Predictions of a model fitted to DFT for materials that may not exist (not simulated directly)

a-SiO₂/a-HfO₂ interface with Ca–Sc oxide interlayer (cation ratio 75:25) by ML-r²SCAN (remark: a learned potential made the glass; this method failed a lab check; the HfO2 is largely crystalline) => ΔVt -0.694 V
a-SiO₂/a-HfO₂ interface with W–Lu oxide interlayer (cation ratio 75:25) by ML-r²SCAN (remark: a learned potential made the glass; this method failed a lab check; the HfO2 is largely crystalline) => ΔVt -0.123 V
amorphous SiO2/HfO2 with an oxide layer of 75% Tb and 25% Y by ML-r²SCAN (remark: a learned potential made the glass; this method failed a lab check; the HfO2 is largely crystalline) => ΔVt -0.409 V
amorphous SiO₂/HfO₂ with a mixed-oxide dipole layer (50% Yb, 50% Zr, 3.6×10¹⁴ cations/cm²) by ML-r²SCAN (remark: a learned potential made the glass; this method failed a lab check; the HfO2 is largely crystalline) => ΔVt -0.148 V
a-SiO₂/a-HfO₂ interface with Bi–Mo oxide interlayer (cation ratio 50:50) by ML-r²SCAN (remark: a learned potential made the glass; this method failed a lab check; the HfO2 is largely crystalline) => ΔVt -0.491 V
a-SiO₂/a-HfO₂ interface with Dy–Tl oxide interlayer (cation ratio 75:25) by ML-r²SCAN (remark: a learned potential made the glass; this method failed a lab check; the HfO2 is largely crystalline) => ΔVt -0.589 V
a-SiO₂/a-HfO₂ interface with B–Ga oxide interlayer (cation ratio 75:25) by ML-r²SCAN (remark: a learned potential made the glass; this method failed a lab check; the HfO2 is largely crystalline) => ΔVt -0.067 V
amorphous SiO2/HfO2 with an oxide layer of 50% Be and 50% Sr, at 10.9×10¹⁴ cations/cm² by ML-r²SCAN (remark: a learned potential made the glass; this method failed a lab check; the HfO2 is largely crystalline) => ΔVt -0.661 V
a-SiO₂/a-HfO₂ interface with La–Sc oxide interlayer (cation ratio 75:25) by ML-r²SCAN (remark: a learned potential made the glass; this method failed a lab check; the HfO2 is largely crystalline) => ΔVt -0.540 V
amorphous SiO2/HfO2 with an oxide layer of 50% Li and 50% Mg by ML-r²SCAN (remark: a learned potential made the glass; this method failed a lab check; the HfO2 is largely crystalline) => ΔVt -0.658 V
a-SiO₂/a-HfO₂ interface with Eu–Ca oxide interlayer (cation ratio 75:25) by ML-r²SCAN (remark: a learned potential made the glass; this method failed a lab check; the HfO2 is largely crystalline) => ΔVt -0.537 V
amorphous SiO2/HfO2 with an oxide layer of 75% Ge and 25% Ce by ML-r²SCAN (remark: a learned potential made the glass; this method failed a lab check; the HfO2 is largely crystalline) => ΔVt -0.296 V